Predictions of a model fitted to DFT for possibly hypothetical materials (not first-principles results):

Calculations on a CdMnO3(121) slab (Pnma) with ML-r2SCAN+U yield a valence band maximum below the vacuum level of 6.64 eV.